ML estimates for known or invented materials (not calculations):

According to ML-r2SCAN+D3, glassy Si11As56Te21Se12 (remark: a learned potential made the glass) has a per-atom formation energy of 0.04 eV/atom.